Estimates, from a fitted model

Columns: ML-estimated phonon thermal conductivity [W/mK]; ML-estimated coefficient of thermal conductivity [W/(m K)]; ML-estimated heat of formation [eV atom⁻¹]; ML-estimated bulk modulus B [GPa]; ML-estimated volume per atom [Å³]
FeSb2S: 3.98 4.2 -0.30 74 20.4
KCaAs: 1.97 2.3 -0.99 28.7 32.0
Cu0.01Ho0.2Er1.8Te2Se: 1.54 0.9 -1.69 48.9 29.8
Fe2TeV: 6.1 7.0 -0.15 96 14.83
LaBSe3 (space group Pna21): 1.18 1.3 -1.28 49.2 23.7
HoPt0.4Zn1.6: 2.94 16 -0.62 90 19.40
NbSb2Os: 4.53 13 -0.23 144 20.0
Na5ZrAs3: 1.18 1.6 -0.70 30.5 24.4
Cu3SnN7 (space group P21/m): 4.41 4.5 0.50 39.7 13.08
Eu0.96Fe4Te0.03Sb11.91: 1.64 1.7 -0.22 87 22.5
PrSnPt5: 2.23 14 -0.72 173 17.98
Ti1.11Sn0.89CuS4: 1.49 1.0 -0.94 64 19.44
Tb0.7Y0.3RhIn5: 2.54 44 -0.51 78 22.6
HfGeCo2: 11.5 17 -0.59 185 13.52
InS2: 2.65 2.4 -0.58 52 22.3
InSe2Br4Cl: 0.55 0.65 -0.60 12.6 31.6
YbCd2Bi2: 1.64 2.0 -0.39 43.5 29.5
NaCdGaSe3: 1.55 1.1 -0.90 34.2 26.7
BiGeTe3 (space group R-3): 0.75 0.74 -0.18 34.4 32.4
SnPdSe2S: 3.75 3.1 -0.43 29.5 23.5
As4Ni7Sm3: 3.45 10 -0.82 126 15.51
AlVCr2: 29.6 13 -0.17 148 13.13
Al0.04In0.96P: 34.9 21 -0.36 70 25.2
InNi3As3: 3.17 18 -0.32 108 16.06